Formula & Space group & Theory & Result \\
\hline
Sc4RuSb & P21/m & ML-r2SCAN+rVV10 & cohesive energy per atom 5.0 eV atom⁻¹ \\
In$_{2}$Cu$_{4}$BiIrBr$_{12}$ & #2 & ML-r2SCAN+rVV10 & energy separation ΔE to the next valence band 0.02 eV \\
Sc$_{2}$HfN$_{2}$ & #166 & ML-r2SCAN & volume-normalized absorption cross section of a small nanosphere in water (700–1350 nm) 6.2 μm²/μm³ \\
Hf$_{3}$Cu$_{4}$Zn$_{4}$ & #12 & ML-r2SCAN & ε′(633 nm) -5 \\